| formula | space group | case | theory | remark | result |
|---|---|---|---|---|---|
| K$_2$LiRh$_3$F$_{12}$ | R$\bar{3}$m | - | ML-r2SCAN+SOC | - | r2SCAN gap with the coupling 1.60 eV |
| K$_3$Rb$_3$TcCl$_7$F$_9$ | R3 | - | ML-r2SCAN+SOC | - | conduction spin splitting 0.0 meV |
| Cu6Fe2SnSe8 | P-4m2 | - | ML-r2SCAN | probably metallic, and in good metals electrons carry most of the heat | minimum lattice thermal conductivity 0.609 W/(m K) |
| Fe48CoGe15 | Fmm2 | - | ML-r2SCAN | - | largest spin moment within a sphere 2.92 μB |
| MnGa$_{15}$Sb$_{15}$Se | R3m | - | ML-r2SCAN | - | lead of parallel spins over the best other order -7 meV per magnetic atom |
| Hf$_4$PdCu | P4/mmm | - | ML-r2SCAN+rVV10 | - | density 13.1 g/cm³ |
| CrPd$_3$Pt$_{12}$ | P4/mmm | - | ML-r2SCAN | - | volume 15.2 Å³/atom |
| Mn$_2$ZrO$_6$ | P$\bar{3}$m1 | (01$\bar{1}$1) slab | ML-r2SCAN+rVV10 | - | predicted gap at face 1.39 eV |
| Al2Ca2TeSeS3 | C2/c, #15 | - | ML-r2SCAN+rVV10 | - | elastic constant (C44) 16.8 GPa |
| Re (0001)/YCo$_5$ (0001) interface | - | - | ML-r2SCAN+rVV10 | - | contact potential 0.39 eV |
| RbSeH | P2$_1$/m | - | ML-r2SCAN | - | mean phonon frequency 350 cm-1 |
| Nb6Mo5Cu | Immm | - | ML-r2SCAN | - | interband ε2 (0.5 eV) 118 |
| SrCdBiI | R$\bar{3}$m | at 300 K | ML-r2SCAN+rVV10 | - | lattice thermal conductivity in 100 nm grains 0.90 W/(m K) |
| Ga$_5$Ti$_4$O$_{16}$ | P1 | - | ML-r2SCAN+U | - | vibrational free energy (200 K) 61.0 meV/atom |
| CuNiAgSe$_4$ | Pm | - | ML-r2SCAN | - | resistivity times mean free path 31.7 ×10⁻¹⁶ Ω m² |
| Sr2Ge2Bi10S19 | Cmce | - | ML-r2SCAN+rVV10 | - | elastic constant (C33) 68 GPa |
| Sc$_4$BiSeS$_2$ | I$\bar{4}$m2 | - | ML-r2SCAN | - | permittivity at 633 nm (ε2) 8.9 |
| Pnna BiTaO4(110) on R-3m Bi2Te3(0001) | - | - | ML-r2SCAN+rVV10 | - | interface dipole 0.14 eV |
| Sc$_6$RhHf$_2$ | P$\bar{6}$2m | - | ML-r2SCAN | - | daylight through a 10 nm film 27.1 % |
| BeHfN$_2$ | I$\bar{4}$2d | - | ML-r2SCAN | - | predicted least direct gap slope with log volume 1.88 eV |
| YHfPt2Ge2 | P-3m1 | - | ML-r2SCAN | - | mean sound speed 2.52 km/s |
| ScMg$_2$PtSn | I4mm | - | ML-r2SCAN | - | interband ε2 (5 eV) 7.04 |
| BaF$_2$ (110)–Cu (001) interface | - | - | ML-r2SCAN+rVV10 | this method failed a lab check | work of adhesion (at most twice the metal's surface energy) 0.448 J/m² |
| CaPdAgSn | F$\bar{4}$3m | - | ML-r2SCAN | probably metallic, and in good metals electrons carry most of the heat | minimum lattice thermal conductivity 0.527 W/(m K) |
| Pd2HfO6 | R-3 | - | ML-r2SCAN+rVV10 | - | hole mass (in the ab plane) 4.3 m_e |
| Sr$_5$Pd$_2$Zn$_5$ | R3 | - | ML-r2SCAN | - | reflectance (550 nm) 61.8 % |
| Sc$_3$InN (100)/As$_2$Se$_3$ (010) interface, fit 2 | - | - | ML-r2SCAN+rVV10 | - | shortest distance across 2.55 Å |
| La$_7$As$_2$Ga$_2$ | Imm2 | - | ML-r2SCAN | - | interband ε2 (3 eV) 10.1 |
| cobalt tetrafluoroborate (Co(BF$_4$)$_2$) | C2/c | - | ML-r2SCAN+rVV10 and r2SCAN | - | electron polaron mass 14.0 m_e |
| Er(OH)$_2$Cl | P2$_1$/m | at 300 K | ML-r2SCAN+rVV10 | - | isochoric heat capacity 2.43 MJ/(m³ K) |
| Ca2Ga2Si | C2/m | - | ML-r2SCAN | - | reflectance (550 nm) 48.0 % |
| Ga4Ge4Mo7Ir | I4/mmm | - | ML-r2SCAN | - | lowest plasmon 21.0 eV |